{"formula": "rhombohedral Ag3CuF6", "sg": "R-3, #148", "xc": "ML-r²SCAN", "CBM effective mass [m_0]": 11.2}
{"formula": "tetragonal rubidium tetrabromopalladate(II) (Rb2PdBr4)", "sg": "P4/mmm, #123", "xc": "ML-r2SCAN+rVV10", "CBM effective mass [m_0]": 0.92}
{"formula": "InGaAsP", "sg": "I212121", "xc": "ML-r2SCAN+rVV10", "CBM effective mass [m_0]": 0.069}
{"formula": "orthorhombic GeO6Re2", "sg": "Pbcn, #60", "xc": "ML-r²SCAN", "CBM effective mass [m_0]": 1.62}
{"formula": "rhombohedral Ge23N32Ti", "sg": "R-3m, #166", "xc": "ML-r²SCAN", "CBM effective mass [m_0]": 0.51}
{"formula": "monoclinic C12H11N3O5", "sg": "P2_1, #4", "xc": "ML-r2SCAN+rVV10", "CBM effective mass [m_0]": 10.1}
{"formula": "monoclinic NiO8P2Sn", "sg": "P2_1/m, #11", "xc": "ML-r2SCAN+U", "CBM effective mass [m_0]": 0.59}
{"formula": "monoclinic Nd2O6S", "sg": "C2/c, #15", "xc": "ML-r2SCAN+rVV10", "CBM effective mass [m_0]": 1.10}
{"formula": "triclinic AlBe4O12OsPd2", "sg": "P1, #1", "xc": "ML-r²SCAN", "CBM effective mass [m_0]": 2.56}
{"formula": "monoclinic O4Rb4Ru", "sg": "C2/m, #12", "xc": "ML-r²SCAN", "CBM effective mass [m_0]": 18.7}
{"formula": "tetragonal N10Ni3Si3WY2", "sg": "P4_2/mmc, #131", "xc": "ML-r²SCAN", "CBM effective mass [m_0]": 0.94}
{"formula": "PbZrO3", "sg": "Pbam", "xc": "ML-r²SCAN", "CBM effective mass [m_0]": 0.43}
{"formula": "CdSnSb2Se5", "sg": "Cc", "xc": "ML-r2SCAN+rVV10", "CBM effective mass [m_0]": 0.33}
{"formula": "trigonal CdCl9Cs3Mg2", "sg": "P-3m1, #164", "xc": "ML-r2SCAN+rVV10", "CBM effective mass [m_0]": 0.43}
{"formula": "cubic O6Sr2TeZn", "sg": "Fm-3m, #225", "xc": "ML-r²SCAN", "CBM effective mass [m_0]": 0.29}
{"formula": "LaCrO4Cl", "sg": "P21/c", "xc": "ML-r2SCAN+U", "CBM effective mass [m_0]": 6.7}
{"formula": "rhombohedral CaCs2F12Mn3Rb", "sg": "R3, #146", "xc": "ML-r2SCAN+U", "CBM effective mass [m_0]": 6.4}
{"formula": "monoclinic Zn(H2PO4)2·2H2O", "sg": "P2_1/c, #14", "xc": "ML-r2SCAN+rVV10", "CBM effective mass [m_0]": 0.51}
{"formula": "Fe2SeS3", "sg": "Pm", "xc": "ML-r2SCAN+rVV10", "CBM effective mass [m_0]": 1.87}
{"formula": "rhombohedral Ag4BaP4Sr7", "sg": "R3m, #160", "xc": "ML-r²SCAN", "CBM effective mass [m_0]": 0.50}
{"formula": "triclinic B2S2Te", "sg": "P1, #1", "xc": "ML-r2SCAN+rVV10", "CBM effective mass [m_0]": 0.49}
{"formula": "monoclinic O6PRe2", "sg": "C2/m, #12", "xc": "ML-r2SCAN+U", "CBM effective mass [m_0]": 1.13}
{"formula": "ErS2SbO9", "sg": "I4", "xc": "ML-r²SCAN", "CBM effective mass [m_0]": 2.10}
{"formula": "orthorhombic BaCr2O8Y", "sg": "F222, #22", "xc": "ML-r2SCAN+U", "CBM effective mass [m_0]": 4.6}
{"formula": "monoclinic dimolybdenum pentoxide (Mo2O5)", "sg": "Pc, #7", "xc": "ML-r2SCAN+U", "CBM effective mass [m_0]": 1.69}
{"formula": "triclinic Ag32N15O16S8Sb", "sg": "P1, #1", "xc": "ML-r²SCAN", "CBM effective mass [m_0]": 0.98}
{"formula": "monoclinic Cu2O9Ti3V", "sg": "Cc, #9", "xc": "ML-r2SCAN+U", "CBM effective mass [m_0]": 4.1}
{"formula": "monoclinic FLaO4Te", "sg": "C2/m, #12", "xc": "ML-r²SCAN", "CBM effective mass [m_0]": 0.98}
{"formula": "Na2CeNpCl8", "sg": "P-1", "xc": "ML-r2SCAN+U", "CBM effective mass [m_0]": 20.7}
{"formula": "tetragonal NiO6RaZr2", "sg": "P4/mmm, #123", "xc": "ML-HSE06 with spin-orbit coupling where it matters, over all directions", "CBM effective mass [m_0]": 0.79}
{"formula": "triclinic C7H8N2O8", "sg": "P-1, #2", "xc": "ML-r2SCAN+rVV10", "CBM effective mass [m_0]": 6.8}
{"formula": "rhombohedral O63TeW16Zr8", "sg": "R3, #146", "xc": "ML-r²SCAN", "CBM effective mass [m_0]": 2.58}